At the ML-r²SCAN with HSE06's shift level, amorphous Ge19Te34Se33S14 (remark: a learned potential made the glass; this method failed a lab check) shows a predicted Tauc gap of 1.07 eV. At the ML-r²SCAN with HSE06's shift level, amorphous Si0.9Y0.1O1.32N0.42 (remark: a learned potential made the glass; this method failed a lab check) shows a predicted Tauc gap of 5.35 eV. At the ML-r²SCAN with HSE06's shift level, amorphous SiO2–MgO–TiO2 (49 mol% SiO2, 44 mol% MgO, 7 mol% TiO2) (remark: a learned potential made the glass; this method failed a lab check) shows a predicted Tauc gap of 4.50 eV. At the ML-r²SCAN with HSE06's shift level, amorphous In46Ge18Si14Se22 (at.%) (remark: a learned potential made the glass; this method failed a lab check) shows a predicted Tauc gap of 0.44 eV. At the ML-r²SCAN with HSE06's shift level, amorphous TiO2-ZrO2 (molar ratio 87:13) (remark: a learned potential made the glass; this method failed a lab check) shows a predicted Tauc gap of 4.03 eV. At the ML-r²SCAN with HSE06's shift level, amorphous Ge30Si32Te38 (at.%) (remark: a learned potential made the glass; this method failed a lab check) shows a predicted Tauc gap of 0.66 eV. According to ML-r²SCAN with HSE06's shift, amorphous Al18Sb20Se62 (remark: a learned potential made the glass; this method failed a lab check) has a predicted Tauc gap of 1.71 eV. According to ML-r²SCAN with HSE06's shift, amorphous Ge56Sb21S23 (remark: a learned potential made the glass; this method failed a lab check) has a predicted Tauc gap of 0.35 eV.